Rough figures, taken from calculations and perturbed at random

| Crystal | Symmetry | Case | Theory | Remark | Result |
|---|---|---|---|---|---|
| α-Al2O3 | R-3c | nearest-neighbor pair of a H_i interstitial and a vacancy on the Al site | approximate HSE06 | - | CBM-referenced depth of ε(0/-1) 6.96 eV |
| monoclinic HfO2 | P21/c | first-neighbour pair formed by a single La atom replacing Hf and one C atom in place of a host O atom | approximate HSE06 | - | -2/-3 level relative to the VBM 3.97 eV |
| monoclinic ZrO2 | - | first-neighbour pair formed by the La_Zr substitutional defect and substitutional Hf on the Zr site | approximate HSE06 | the host may rearrange around La_Zr(+2) | binding energy (positive if they attract) (Hf_Zr(0) + La_Zr(+2) → Hf_Zr–La_Zr(+2)) 0.23 eV |
| Si-I | - | nearest-neighbour configuration of one N atom in place of a host Si atom and one Zn atom in place of a host Si atom | approximate HSE06 | - | stabilization energy of the pair in N_Si(0) + Zn_Si(-1) → N_Si–Zn_Si(-1) 2.11 eV |
| 4H-SiC | - | complex of Si substituting for C and Si at a C site | approximate HSE06 | - | +2/+1 thermodynamic level below the CBM 2.36 eV |
| β-Ga2O3 | - | nearest-neighbor pair of interstitial Ga and a C_O substitution | approximate HSE06 | - | binding energy (positive if they attract) (Fermi level at the conduction band's bottom) 2.88 eV |
| wurtzite AlN | P63mc | Ge_Al substitution next to a N interstitial | approximate HSE06 | - | Fermi-level-dependent binding energy at mid-gap 1.01 eV |
| Hf0.5Zr0.5O2 in hafnia's polar orthorhombic form, with Hf and Zr in alternate (001) planes | - | Sr on Hf's site next to Y on Zr's site | approximate HSE06 | - | transition level above valence band (-1/-3) 1.62 eV |